Estimated by a model fitted to DFT

When a tetragonal Nb5Se4(100)/hexagonal MoC(11-20) stack is calculated with ML-r2SCAN+rVV10, the work of separation is 1.75 J/m².
We ran ML-r2SCAN+rVV10 on a hexagonal PtSb(10-10)/tetragonal ZnGeAs2(101) stack (remark: this method failed a lab check: work of separation) and found that its work of separation is 0.66 J/m².